Machine-learning estimates for materials that may not exist (not simulated directly):

With ML-DD-RSH-CAM, we obtain for an O monovacancy in lanthanum orthoniobate (I41/amd, tetragonal) (remark: further charges may be stable) an E(+/0) - E_VBM of 4.93 eV.

Calculations on a substitutional O impurity at the Se site in GeAsSe (Pnna, orthorhombic) with ML-HSE (remark: further charges may be stable) yield an E(+/0) - E_VBM of 0.11 eV.

Calculations on a substitutional Co impurity at the Nb site in Ca2LaNbO6 (R3, rhombohedral) with ML-r2SCAN with HSE06 band edges (remark: further charges may be stable) yield an E(+/0) - E_VBM of 1.18 eV.

Calculations on N on O's site in CdO (Fm-3m) with ML-r2SCAN with HSE06 band edges (remark: further charges may be stable) yield an E(+/0) - E_VBM of 0.63 eV.

With ML-HSE, we obtain for a native Cr interstitial in Ag16Be7CrGe8S32 (I-4, tetragonal) (remark: further charges may be stable) an E(+/0) - E_VBM of 0.65 eV.

Calculations on F on O's site in CaPb2TeO6 (P21/c) with ML-r2SCAN with HSE06 band edges (remark: further charges may be stable) yield an E(+/0) - E_VBM of 2.88 eV.

Calculations on a Rb monovacancy in RbBaTiTaO6 (Cmmm, orthorhombic) with ML-HSE (remark: further charges may be stable) yield an E(+/0) - E_VBM of 0.48 eV.

Calculations on interstitial Sr in Sr4P2O (P212121) with ML-r2SCAN+rVV10 with HSE06 band edges (remark: further charges may be stable) yield an E(+/0) - E_VBM of 1.94 eV.

With ML-HSE, we obtain for a substitutional F impurity at the Se site in Be6Si13Hg3Se5O6 (Pbcn, orthorhombic) (remark: further charges may be stable) an E(+/0) - E_VBM of 0.85 eV.

Calculations on As vacancy in CsBaAs3 (C2/m) with ML-r2SCAN with HSE06 band edges (remark: further charges may be stable) yield an E(+/0) - E_VBM of 0.92 eV.

Calculations on a substitutional P impurity at the Si site in Ag10Si4O13 (P-1, triclinic) with ML-DD-RSH-CAM (remark: further charges may be stable) yield an E(+/0) - E_VBM of 2.56 eV.

With ML-r2SCAN with HSE06 band edges, we obtain for Yb on Pb's site in PbSb2O4 (P42/mbc) (remark: further charges may be stable) an E(+/0) - E_VBM of 1.90 eV.

With ML-HSE, we obtain for a substitutional Te impurity at the Sb site in K2AgSb (Cmcm, orthorhombic) (remark: further charges may be stable) an E(+/0) - E_VBM of 1.67 eV.

With ML-r2SCAN with HSE06 band edges, we obtain for a C monovacancy in Pb2(C2O4)Cl2·2H2O (C2/m, monoclinic) (remark: further charges may be stable) an E(+/0) - E_VBM of 1.11 eV.

Calculations on Sn on Al's site in AlAs (F-43m) with ML-HSE (remark: further charges may be stable) yield an E(+/0) - E_VBM of 2.00 eV.

With ML-HSE, we obtain for a P-on-Ga antisite defect in gallium monophosphide (P2/m, monoclinic) (remark: further charges may be stable) an E(+/0) - E_VBM of 1.04 eV.

Calculations on Ge vacancy in ZnGeO2 (Pna21) with ML-r2SCAN with HSE06 band edges (remark: further charges may be stable) yield an E(+/0) - E_VBM of 0.48 eV.

With ML-HSE, we obtain for Ta on Po's site in PoO2 (Fm-3m) (remark: further charges may be stable) an E(+/0) - E_VBM of 2.59 eV.

With ML-HSE, we obtain for a substitutional C impurity at the O site in dilithium peroxide (P-62m, hexagonal) (remark: further charges may be stable) an E(+/0) - E_VBM of 1.45 eV.

With ML-HSE, we obtain for a Hf monovacancy in Hf2RhNbAs2 (Pm, monoclinic) (remark: further charges may be stable) an E(+/0) - E_VBM of 0.40 eV.

With ML-HSE, we obtain for a substitutional vanadium impurity at the Sn site in Cu2CdSnSe2S2 (C2, monoclinic) (remark: further charges may be stable) an E(+/0) - E_VBM of 0.01 eV.

With ML-HSE, we obtain for a substitutional S impurity at the O site in BaW2TeO9 (P21, monoclinic) (remark: further charges may be stable) an E(+/0) - E_VBM of 1.77 eV.

Calculations on interstitial O in Ca2AlO3Br (P4/nmm) with ML-r2SCAN with HSE06 band edges (remark: further charges may be stable) yield an E(+/0) - E_VBM of 0.61 eV.

With ML-r2SCAN with HSE06 band edges, we obtain for a substitutional Nd impurity at the Ba site in baria (Fm-3m, cubic) (remark: further charges may be stable; 4f levels left out) an E(+/0) - E_VBM of 3.30 eV.